At the ML-r2SCAN with HSE06 band edges level, Se-site Ge (GeSe) in SnCd3P4Se2S7 (Fdd2, No. 43) (under the most favorable growth conditions for the defect) (remark: further charges may be stable) shows a formation energy for EF in the middle of the band gap of 1.91 eV. At the ML-PBEsol level, the (111) surface plane of antiperovskite SnEu3O shows a workfunction of 3.20 eV. At the ML-PBEsol level, Ga5Mn (Cmmm, No. 65) shows a bulk resistivity at room temperature of 30.3 micro-ohm cm. According to ML-r2SCAN, the (130) surface of Th2Mg3Cd2Ag (Imm2) has a workfunction of 3.58 eV. According to ML-r2SCAN, a film of Ti3Sb on O-terminated diamond(001) has an interfacial energy of -5.41 J/m^2. According to ML-r2SCAN+rVV10, the Be(0001)/Ti-terminated tetragonal perovskite-structured PbTiO3(100) interface (remark: this method failed a lab check) has an interfacial work of separation of 1.12 J/m^2. At the ML-r2SCAN level, Sr-Si-Ta-O glass (cation ratio Sr:Si:Ta = 52:29:19) (remark: a learned potential made the glass) shows an estimated bandgap with tail states of 4.12 eV. At the ML-HSE06 + SOC level, the interface of GaP0.5As0.5 with Al0.5Ga0.5As0.75Sb0.25 (substrate: GaAs(001)) (remark: this method failed a lab check) shows a valence band offset ΔEv (positive if lower in Al0.5Ga0.5As0.75Sb0.25) of -0.30 eV.